{"formula": "TiSi₂(001) (Fddd)/hexagonal SrIn₂P₂(0001) junction", "xc": "ML-r2SCAN+rVV10", "remark": "this method failed a lab check", "work of separation [J/m²]": 1.90}
{"formula": "monoclinic As₂Te₃(201)/orthorhombic CdP₂(100) junction", "xc": "ML-r2SCAN+rVV10", "remark": "this method failed a lab check", "work of separation [J/m²]": 0.38}
{"formula": "fcc Cu(100)/tetragonal CuGaS₂(101) junction, lattice match 2", "xc": "ML-r2SCAN+rVV10", "remark": "this method failed a lab check", "work of separation [J/m²]": 1.47}
{"formula": "I4/mmm PbF4(001) on R-3m Ba3V2O8(0001)", "xc": "ML-r2SCAN+rVV10", "remark": "this method failed a lab check", "work of separation [J/m²]": 0.54}
{"formula": "cubic Laves phase YRh₂(100)/orthorhombic antiperovskite Ba₃GeO(010) junction", "xc": "ML-r2SCAN+rVV10", "remark": "this method failed a lab check", "work of separation [J/m²]": 1.76}
{"formula": "Fd-3m Ge(100) on Pm-3m PaIr3(100)", "xc": "ML-r2SCAN+rVV10", "remark": "this method failed a lab check", "work of separation [J/m²]": 4.09}
{"formula": "Pm-3m ThTe(110) on I41/a CaWO4(101)", "xc": "ML-r2SCAN+rVV10", "remark": "this method failed a lab check", "work of separation [J/m²]": 1.21}
{"formula": "P63mc BeO(11-20) on F-43m InP(100)", "xc": "ML-r2SCAN+rVV10", "remark": "this method failed a lab check", "work of separation [J/m²]": 0.51}
{"formula": "orthorhombic IrSi(101)/cubic TaN(100) junction", "xc": "ML-r2SCAN+rVV10", "remark": "this method failed a lab check", "work of separation [J/m²]": 2.78}
{"formula": "hexagonal CdSe(112̄0)/monoclinic La₂SiO₅(100) junction", "xc": "ML-r2SCAN+rVV10", "remark": "this method failed a lab check", "work of separation [J/m²]": 0.67}
{"formula": "R-3m SrZrN2(10-14) on P63/mmc Hf(0001)", "xc": "ML-r2SCAN+rVV10", "remark": "this method failed a lab check", "work of separation [J/m²]": 2.29}
{"formula": "Pm-3m CsPbBr3(110) on P21/c La2Si2O7(011), fit 2", "xc": "ML-r2SCAN+rVV10", "remark": "this method failed a lab check", "work of separation [J/m²]": 0.72}
{"formula": "rutile-type RuO₂(110)/orthorhombic perovskite BaPbO₃(121) junction", "xc": "ML-r2SCAN+rVV10", "remark": "this method failed a lab check", "work of separation [J/m²]": 1.95}
{"formula": "cubic YZn(110)/tetragonal NbP(001) junction", "xc": "ML-r2SCAN+rVV10", "remark": "this method failed a lab check", "work of separation [J/m²]": 3.43}
{"formula": "hexagonal WC(101̄0)/α-NaFeO2-type KBiS₂(101̄4) junction", "xc": "ML-r2SCAN+rVV10", "remark": "this method failed a lab check", "work of separation [J/m²]": 0.99}
{"formula": "Fm-3m RbBr(100) on P63mc GaN(11-20)", "xc": "ML-r2SCAN+rVV10", "remark": "this method failed a lab check", "work of separation [J/m²]": 0.42}
{"formula": "GaSe(0001) (P6₃/mmc)/high-temperature BaSiO₃(001) junction", "xc": "ML-r2SCAN+rVV10", "remark": "this method failed a lab check", "work of separation [J/m²]": 0.27}
{"formula": "trigonal Ta₂C(011̄1)/cubic LiZn(110) junction, lattice match 3", "xc": "ML-r2SCAN+rVV10", "remark": "this method failed a lab check", "work of separation [J/m²]": 2.45}
{"formula": "P3121 BaZnO2(10-10) on P63/m Ca5P3O12F(0001)", "xc": "ML-r2SCAN+rVV10", "remark": "this method failed a lab check", "work of separation [J/m²]": 1.34}
{"formula": "Nowotny–Juza LiZnN(110)/rhombohedral NaYS₂(101̄4) junction", "xc": "ML-r2SCAN+rVV10", "remark": "this method failed a lab check", "work of separation [J/m²]": 1.14}
{"formula": "Immm Ti3B4(001) on Pca21 CoAsS(010)", "xc": "ML-r2SCAN+rVV10", "remark": "this method failed a lab check", "work of separation [J/m²]": 2.69}
{"formula": "F-43m SiGe(110) on Fm-3m CaSe(100), fit 2", "xc": "ML-r2SCAN+rVV10", "remark": "this method failed a lab check", "work of separation [J/m²]": 0.46}
{"formula": "monoclinic Y₂SiO₅(201̄)/delafossite PtCoO₂(011̄2) junction", "xc": "ML-r2SCAN+rVV10", "remark": "this method failed a lab check", "work of separation [J/m²]": 1.30}
{"formula": "trigonal ZrS₂(0001)/cubic SrMg(111) junction, lattice match 4", "xc": "ML-r2SCAN+rVV10", "remark": "this method failed a lab check", "work of separation [J/m²]": 1.67}
{"formula": "hexagonal ScTe(101̄0)/cubic BAs(110) junction", "xc": "ML-r2SCAN+rVV10", "remark": "this method failed a lab check", "work of separation [J/m²]": 0.74}
{"formula": "spinel ZnRh₂O₄(100)/tetragonal SnO₂(110) junction", "xc": "ML-r2SCAN+rVV10", "remark": "this method failed a lab check", "work of separation [J/m²]": 2.20}
{"formula": "B1 LiF(100)/hexagonal Hf₂S(0001) junction", "xc": "ML-r2SCAN+rVV10", "remark": "this method failed a lab check", "work of separation [J/m²]": 0.77}
{"formula": "tetragonal Mo₂N(001)/tetragonal BaMoO₄(001) junction", "xc": "ML-r2SCAN+rVV10", "remark": "this method failed a lab check", "work of separation [J/m²]": 1.46}
{"formula": "cubic Pd₁₆S₇(110)/cubic ZnSe(110) junction", "xc": "ML-r2SCAN+rVV10", "remark": "this method failed a lab check", "work of separation [J/m²]": 1.26}
{"formula": "hexagonal CdS(112̄0)/rhombohedral NaInS₂(101̄4) junction", "xc": "ML-r2SCAN+rVV10", "remark": "this method failed a lab check", "work of separation [J/m²]": 0.53}
{"formula": "cubic Cs₂TeCl₆(100)/cubic Ba₃SnO(110) junction", "xc": "ML-r2SCAN+rVV10", "remark": "this method failed a lab check", "work of separation [J/m²]": 0.66}
{"formula": "Fm-3m DyH2(111) on R3m BaTiO3(11-20)", "xc": "ML-r2SCAN+rVV10", "remark": "this method failed a lab check", "work of separation [J/m²]": 1.60}